Estimates, from a fitted model

# ML-estimated elastic constant C12 [GPa]; ML-estimated compression modulus [GPa]
rhombohedral Sb0.94As0.06 (R-3m, no. 166) is 27, 41.0
rubidium silver bismuth chloride is 21, 26.8
hexagonal Au5Ge3 (P6_3/mmc, no. 194) is 90, 112
BaEr3GaS7 is 39, 69
Ti3Si is 90, 127
MnSi0.94P0.06 is 90, 167
SnNi2 is 130, 156
indium arsenate is 70, 88
Mo0.09Nb0.91 is 130, 179
WBr4O is 12, 15.8
Cr0.9W0.1 is 90, 187
Y0.85Yb0.15 is 26, 36.5
Gd3Cu29Si4P10 is 90, 123
AlGa2N3 is 130, 203
Fe2GaF9 is 17, 32.3
Sn0.97Mn0.03O2 is 170, 213
Rb2LiBiI6 is 9, 12.9
cubic Zr0.9Hf0.1O2 (Fm-3m, no. 225) is 110, 201
Mg3Mn2In5CuSe26 is 25, 34.4
Cs3Na3Ga2H2Cl10 is 12, 14.4
L12 GdAl3 is 44, 72
Zr3Si is 80, 115
KY6AgS7O7 is 63, 83
Cd2Sn is 37, 45.9